A fitted model's guesses for known or invented materials:

ScGa2Ag3SnSb3 (R3m) by ML-DFT (r2SCAN) => shear modulus 21.3 GPa
BaNi3Co8Sn3Sb2 (P4/mmm, No. 123) by ML-DFT (r2SCAN) => shear modulus 46.9 GPa
Li3Co2Al (P-3m1, No. 164) by ML-DFT (r2SCAN) => shear modulus 34.9 GPa
Nb19Ge5 (Pmmm, No. 47) by ML-DFT (r2SCAN) => shear modulus 67 GPa
Sr4Al5Ga4CuPd6 (P-1, No. 2) by ML-DFT (r2SCAN) => shear modulus 26.8 GPa
BaTcSb2Se4O2 (P21) by ML-r2SCAN+U => shear modulus 16.6 GPa
Ba5SiAt4 (I4/m) by ML-r2SCAN+rVV10 => shear modulus 11.4 GPa
Ra3SrIr4 (Pmm2, No. 25) by ML-DFT (r2SCAN) => shear modulus 18.2 GPa
Mg4ZnCdPo5Te (C2/c, No. 15) by ML-r2SCAN+rVV10 => shear modulus 12.0 GPa
YAl4N5 (Pmn2_1, No. 31) by ML-DFT (r2SCAN) => shear modulus 91 GPa
Ta10Si6P (P-31m, No. 162) by ML-DFT (r2SCAN) => shear modulus 125 GPa
V4Al3 (P6/mmm) by ML-DFT (r2SCAN) => shear modulus 98 GPa
LiNiSbO4 (P1, No. 1) by ML-r2SCAN+U+rVV10 => shear modulus 69 GPa
Ca3PbO7 (Cmcm, No. 63) by ML-DFT (r2SCAN) => shear modulus 51 GPa
C13H6Te4S5 (Cm, No. 8) by ML-r2SCAN+rVV10 => shear modulus 7.3 GPa
NiSiO3·5H2O (P1) by ML-r2SCAN+rVV10 => shear modulus 21.2 GPa